The numbers that follow are not calculations or measurements: all are machine-learned estimates of what the specified method would give. Some random noise has been added.

Within estimated r2SCAN+rVV10, the work of adhesion (energy per area to part the interface into relaxed surfaces, leaving the impurity where the energy is lower) for Li(110) in contact with N-terminated Ta2N(-12-11) across an interface containing 2.0 atoms/nm² of nitrogen (remark: this method has passed no lab check, and failed one on pairs that react) comes to 2.7 J m⁻².
The work of adhesion (energy per area to part the interface into relaxed surfaces, leaving the impurity where the energy is lower) obtained with estimated r2SCAN+rVV10 for TiN(001) in contact with rock salt-type TaN(110) across an interface containing sulfur impurities at 3.7e14 cm⁻² (remark: this method has passed no lab check, and failed one on pairs that react) is 0.80 J m⁻².
We report the estimated r2SCAN+rVV10 work of separation after relaxation for Sn(100) in contact with SnO(001) across an interface containing 2.3e14 carbon atoms per square centimetre (remark: this method failed a lab check: a work of adhesion's change between two substrates) as about 0.5 J m⁻².
Within the estimated r²SCAN approximation, the relaxed separation work for the Ag(111)-on-VN(001) interface carrying chromium at a coverage of 0.58 ML (remark: not checked against measurements) takes the value 2.25 J m⁻².
Modelling LiNbO3(11-20) covered first with 3.7e14 atoms/cm² of boron and then with Cu(111) (remark: not checked against measurements) with estimated r²SCAN, one finds that the work of separation after relaxation is about 1.0 J m⁻².
We consider the Al3Sc(111)/Zr-terminated ZrB2(0001) stack with chlorine at a coverage of 0.69 ML between the layers (remark: this method has passed no lab check, and failed one on pairs that react), for which the estimated r2SCAN+rVV10 relaxed interfacial work of separation is 0.6 J m⁻².
The estimated r2SCAN+rVV10 data give the relaxed work of separation for B-terminated NbB2(0001) covered first with sulfur at an areal density of 8.6 nm^-2 and then with Rh(001) (remark: this method has passed no lab check, and failed one on pairs that react) as about 0.4 J m⁻².
Estimated r²SCAN | Y(0001)/polar orthorhombic hafnia-type HfO2(210) with hydrogen at a dose of 3.5e14 cm^-2 between film and substrate (remark: not checked against measurements) | interfacial work of separation | 2.1 J m⁻²
Note that the estimated r²SCAN relaxed interfacial work of separation for CuZn(110) deposited over boron impurities at 7.4e14 cm⁻² on ZrN(001) (remark: not checked against measurements) is 2.9 J m⁻².
The entry for the Fe(110)-on-PdCoO2(01-12) interface carrying 1.2e15 hydrogen atoms per square centimetre (remark: not checked against measurements) records the estimated r²SCAN relaxed work of separation as about 1.64 J m⁻².
The estimated r²SCAN number for the separation energy per unit area (after relaxation, impurity kept on the side that minimizes the energy) of Sn(100) on α-cristobalite-type SiO2(111) with 1.3e15 oxygen atoms per square centimetre where the two meet (remark: not checked against measurements) is about 0.00 J m⁻².
